Machine-learning estimates, not calculations

1. film of tetragonal Ba2Nb5O9(001) on cubic ThN(100): ML-estimated r2SCAN+rVV10 separation work 1.89 J m-2
2. film of tetragonal W2B(001) on tetragonal ZrSiS(001): ML-estimated r2SCAN+rVV10 separation work 2.94 J m-2
3. film of hexagonal CuS(0001) on monoclinic TaS3(10-1): ML-estimated r2SCAN+rVV10 separation work 0.56 J m-2
4. film of cubic Ir(110) on fcc Au(100): ML-estimated r2SCAN+rVV10 separation work 3.4 J m-2
5. film of cubic TmAu(100) on orthorhombic W2C(010): ML-estimated r2SCAN+rVV10 separation work 3.98 J m-2
6. PtSi(011)/Cr(110) interface: ML-estimated r2SCAN+rVV10 (remark: this method has passed no lab check, and failed one on pairs that react) ideal work of separation (W_sep) 3.21 J m-2
7. film of tetragonal Ti5Si4(001) on cubic LaP(100): ML-estimated r2SCAN+rVV10 (remark: this method failed a lab check: work of separation) separation work 1.75 J m-2
8. film of hexagonal LaGa2(10-12) on cubic Ir(110): ML-estimated r2SCAN+rVV10 separation work 4.09 J m-2
9. film of tetragonal MoO2(101) on cubic PrB6(111): ML-estimated r2SCAN+rVV10 separation work 2.12 J m-2
10. film of orthorhombic FeB(210) on L12 ThRh3(100): ML-estimated r2SCAN+rVV10 separation work 4.74 J m-2
11. P-3m1 HfTe2(0001) on Cmce Ga(100): ML-estimated r2SCAN+rVV10 separation work 0.46 J m-2
12. film of cubic ScAl3(100) on tetragonal ZnSnP2(100): ML-estimated r2SCAN+rVV10 (remark: this method failed a lab check: work of separation) separation work 1.52 J m-2
13. P6/mmm SrPd5(0001) on P63/mmc Co(0001): ML-estimated r2SCAN+rVV10 separation work 3.3 J m-2
14. film of tetragonal TaAs(101) on hexagonal Ti(10-11): ML-estimated r2SCAN+rVV10 separation work 4.32 J m-2
15. Cmcm YGe(010) on Cmc21 Rb2S3(110): ML-estimated r2SCAN+rVV10 (remark: this method failed a lab check: work of separation) separation work 1.24 J m-2
16. film of orthorhombic Nb5B6(010) on trigonal La2O3(0001): ML-estimated r2SCAN+rVV10 (remark: this method failed a lab check: work of separation) separation work 2.23 J m-2